Estimated by a model fitted to DFT

compound	symmetry	case	functional	remark	result
La2O3	P-3m1	vacancy-mediated phosphorus diffusion, hexagonal, on O's site, paired with a vacancy of O, charge +3	ML-estimated r2SCAN	-	migration barrier 1.38 eV
Hf0.5Zr0.5O2 in hafnia's polar orthorhombic form, with Hf and Zr in alternate (001) planes	-	Cu_Zr-Sr_Hf pair	surrogate HSE06	shallow levels aren't counted	energy of the -1/-2 transition above the valence band top 1.64 eV
monoclinic HfO2	-	first-neighbour pair formed by W at a site normally held by Hf and one Li atom in place of a host Hf atom	ML-estimated HSE06	-	binding energy associated with Li_Hf(-3) + W_Hf(+2) → Li_Hf–W_Hf(-1) 1.81 eV
diamond	-	extra Mn atom between lattice sites and substitutional Al on the C site side by side	estimated HSE06	-	binding energy associated with Al_C(-1) + Mn_i(+2) → Al_C–Mn_i(+1) 3.21 eV
cuprite Cu2O	-	nearest-neighbor pair of a Si atom occupying an O site and a Mo_Cu substitution	ML-HSE06	-	binding energy (positive if they attract) (Fermi level at the conduction band's bottom) 0.29 eV
Al2O3	-	I_O–V_O complex in charge state +1, θ-phase	estimated r2SCAN	-	activation energy for migration 4.24 eV
wurtzite AlN	P63mc	Mn on Al's site next to interstitial Na	estimated HSE06	shallow levels aren't counted	ε(+2/+1) above the valence band maximum 0.73 eV
Pt	-	Sc substituting Pt and migrating via a Pt vacancy, fcc	ML-predicted r2SCAN	-	migration enthalpy 1.43 eV
InP	F-43m	Ni interstitial, q = 0, zinc-blende	ML-HSE06	-	energy barrier for diffusion (excluding formation) 0.73 eV
TiO2	I41/amd	vacancy-assisted Ca on Ti sites (with V_Ti), q = -6, anatase	estimated HSE06	-	migration enthalpy 2.24 eV
zinc-blende ZnSe	-	Ta_int in charge state +5	estimated HSE06	-	energy barrier for diffusion (excluding formation) 2.12 eV
zircon (ZrSiO4)	-	Fe atom at an interstitial site next to a H atom at an interstitial site	surrogate HSE06	-	energy gain upon Fe_i(+1) + H_i(+1) → Fe_i–H_i(+2) -0.24 eV